ML estimates for real and hypothetical materials (not first-principles results).

Calculations on a film of CoPt(100) on Ba$_{2}$MgWO$_{6}$(111) with ML-r2SCAN+rVV10 (remark: this method failed a lab check) yield an interfacial work of separation of 1.52 J m-2.

With ML-r2SCAN+rVV10, we obtain for I41/amd WB(001) on Fm-3m CaS(100) (remark: this method failed a lab check) an interfacial work of separation of 0.98 J m-2.

With ML-r2SCAN+rVV10, we obtain for a film of CrO$_{2}$(100) on HoMg(111) (remark: this method failed a lab check) an interfacial work of separation of 5.18 J m-2.

Calculations on Fm-3m Ca(111) on I4/mcm Cr5B3(112) with ML-r2SCAN+rVV10 (remark: this method failed a lab check) yield an interfacial work of separation of 2.66 J m-2.

Calculations on Pm-3m Pd3Sn(100) on Cmcm BaPd(010) with ML-r2SCAN+rVV10 (remark: this method failed a lab check) yield an interfacial work of separation of 2.03 J m-2.

With ML-r2SCAN+rVV10, we obtain for Pmn21 Ag3PSe4(010) on Cmcm BaZnOS(011) (remark: this method failed a lab check) an interfacial work of separation of 0.55 J m-2.

With ML-r2SCAN+rVV10, we obtain for a film of TaO$_{2}$(101) on rhombohedral Al$_{2}$O$_{3}$(01-12), coincidence cell 2 (remark: this method failed a lab check) an interfacial work of separation of 2.35 J m-2.

With ML-r2SCAN+rVV10, we obtain for a film of ScPt(110) on B$_{13}$C$_{2}$(01-12) (remark: this method failed a lab check) an interfacial work of separation of 3.51 J m-2.